formula	symmetry	functional	Young's modulus [GPa]
Li2BaHf4O12	C2/m	ML-r²SCAN+rVV10	147
orthorhombic Zr3C2N	Immm	ML-r²SCAN	440
triclinic Bi6Zn2Te4Se2S5	P1	ML-r²SCAN+rVV10	49.0
tetragonal CdMgSn2As4	I-4	ML-r²SCAN+rVV10	65